Surrogate-model predictions (not simulated directly).

With ML-r²SCAN+rVV10, we obtain for glassy W–Si–Te–S (6 at.% W, 10 at.% Si, 48 at.% Te and 36 at.% S) (remark: a learned potential made the glass) a dens. of 4.3 g/cm^3.
Calculations on amorphous Hf76Mg24 oxide with ML-r²SCAN+rVV10 (remark: a learned potential made the glass) yield a dens. of 8.5 g/cm^3.